Calculated results with some random noise added

## α-Al2O3, La_Al substitution paired with interstitial Cu
approximate HSE06 results
binding energy in the neutral charge state: 0.75 eV

## polar orthorhombic HfO2, substitutional Al on the Hf sublattice paired with a N_O substitution
approximate HSE06 results
remark: Al_Hf–N_O(+4) has rearranged away from the named sites; the host may rearrange around N_O(+5); N_O(+5) may not be converged
charge-conserving binding energy for Al_Hf(-1) + N_O(+5) → Al_Hf–N_O(+4): 3.27 eV